compound & space group & system & method & remark & result \\
\hline
ZnTe$_{0.9375}$S$_{0.0625}$/CdSe interface, strained to GaSb (001) & - & - & ML-HSE06 with spin–orbit coupling & this method failed a lab check & VBO (first layer − the second layer) 0.78 eV \\
DyPtSb & F$\bar{4}$3m & point defect Te$_{\mathrm{Sb}}$ & ML-r2SCAN with HSE06 band edges & further charges may be stable; 4f levels left out & E(0/+1) - E$_{VBM}$ 0.74 eV \\
BK$_{3}$P$_{12}$Sn$_{2}$ & I$\bar{4}$2d & - & ML-r2SCAN meta-GGA & - & direction-averaged phonon thermal conductivity of the isotopically pure crystal at 300 K from the Boltzmann transport equation with r2SCAN 0.66 W/mK \\
65.1SnO$_{2}$–18.3Ta$_{2}$O$_{5}$–16.6WO$_{3}$ glass (mol%) & - & - & ML-r2SCAN+rVV10 & a learned potential made the glass & Young's modulus of elasticity 99 GPa \\
I in Au at 800 K & - & - & ML-r2SCAN meta-GGA & - & intergranular segregation free energy -0.66 eV \\
CrNaTe$_{2}$ & P6$_{3}$mc & point defect Cr$_{\mathrm{i}}$, in the growth that favours it most & ML-r2SCAN+rVV10 with HSE06 band edges & further charges may be stable & formation energy with the Fermi level at midgap 1.56 eV \\
bilayer Cu2ReSe4 & - & - & ML-r2SCAN+rVV10 & this method failed a lab check & reversible work of separation per unit interface area 0.340 J/m² \\
GaO$_{6}$SbSn & Pc & - & ML-r2SCAN meta-GGA & - & electronic contribution to the dielectric constant from r2SCAN 4.13 \\
amorphous W78Zr16Pt6 oxide & - & - & ML-r2SCAN with HSE06's shift & a learned potential made the glass; this method failed a lab check & estimated Tauc band gap 3.98 eV \\
C$_{2}$N$_{4}$TaZr$_{5}$ & Cmm2 & - & ML-DFT (PBEsol) & - & estimated energy gap 0.00 eV \\
Mg$_{2}$P$_{2}$Zn(0001) surface & P3m1 & - & ML-r2SCAN+rVV10 & - & E$_{vac}$ − E$_{VBM}$ 4.33 eV \\
HInO$_{5}$S & C2/c & - & ML-r2SCANh & - & static dielectric constant ε$_{0}$ 7.3 \\
CSi$_{3}$Ta$_{14}$Ti$_{2}$(10$\bar{1}$0) surface & P6$_{3}$/mmc & - & ML-RPBE & - & RPBE-calculated hydrogen adsorption energy ΔE_H* -1.00 eV \\
Nb$_{6}$PtTi$_{2}$ & C2/m & - & ML-DFT-LDA & - & bulk modulus B 191 GPa \\
ErPdSi & P6$_{3}$/mmc & - & ML-r2SCAN meta-GGA & - & ρ(300 K) 30.6 uOhm cm \\
Cu$_{6}$P$_{6}$S$_{3}$Tb$_{14}$Te$_{30}$ & P$\bar{1}$ & - & ML-r2SCAN meta-GGA & - & electronic contribution to the dielectric constant from r2SCAN 12.2 \\
Mg3ZnO4 & I-43m & Zn vacancy, in the growth that favours it most & ML-r2SCAN with HSE06 band edges & further charges may be stable & formation energy with the Fermi level at midgap 0.94 eV \\
F$_{2}$Zn & P4$_{2}$/mnm & point defect Al$_{\mathrm{Zn}}$ & ML-HSE06 hybrid DFT & further charges may be stable & E(0/+1) - E$_{VBM}$ 6.04 eV \\
CdGeIn$_{2}$P$_{4}$ & I$\bar{4}$ & point defect O$_{\mathrm{P}}$ & ML-HSE06 hybrid DFT & further charges may be stable & E(0/+1) - E$_{VBM}$ 0.99 eV \\
GdIO$_{4}$Sb$_{2}$(1 1 2) surface & P4/mmm & - & ML-r2SCAN meta-GGA & - & E$_{surf}$ 0.50 J/m² \\
ML SnO in contact with ZrC (100) & - & - & ML-r2SCAN+rVV10 with HSE06 band edges & this method failed a lab check & Schottky barrier height for electrons 1.81 eV \\
Hf$_{6}$Na$_{11}$O$_{24}$ & P$\bar{4}$ & - & ML-r2SCAN+U & - & estimated energy gap 0.93 eV \\
ordered Ba$_{0.5}$SrCa$_{0.5}$Sb & I4$_{1}$/acd & - & ML-r2SCAN+rVV10 & - & formation enthalpy -1.09 eV per atom \\
Al$_{0.875}$Ga$_{0.125}$As$_{0.875}$Sb$_{0.125}$/GaAs interface, strained to AlAs$_{0.3125}$P$_{0.6875}$ (001) & - & - & ML-HSE06 with spin–orbit coupling & this method failed a lab check & CBO (second layer − the first layer) 0.25 eV \\
Si$_{17}$Ga$_{7}$Te$_{76}$ glass & - & - & an ML model of a learned potential & - & mass density 4.87 g/cc \\
BaPbSi2O7 & I4/m & (101) surface, from the bulk band edges & ML-r2SCAN+U & - & E$_{vac}$ − E$_{VBM}$ 6.66 eV \\
As$_{25}$Ge$_{22}$Se$_{53}$ glass & - & - & ML-r2SCAN with HSE06's shift & a learned potential made the glass; this method failed a lab check & estimated Tauc band gap 1.41 eV \\
a-Zn$_{0.6}$Si$_{0.4}$O$_{1.4}$–ML WSe$_{2}$ interface & - & - & ML-r2SCAN with hybrid band edges & a learned potential made the glass; this method failed a lab check & conduction-edge offset (barrier for electrons) 0.65 eV \\
As$_{7}$Fe$_{11}$(1 0 1) surface & P2/m & - & ML-r2SCAN meta-GGA & - & E$_{surf}$ 0.74 J/m² \\
AgBaScSe$_{3}$(1 3 0) surface & Cmcm & - & ML-r2SCAN+rVV10 & - & E$_{vac}$ − E$_{VBM}$ 4.43 eV \\
Ca3ZnPo2O8 & P43 & - & ML-r2SCAN meta-GGA & - & bulk modulus B 85 GPa \\
Ga$_{4}$MgPt & I4/mcm & - & ML-DFT (PBEsol) & - & ρ(300 K) 28.6 uOhm cm \\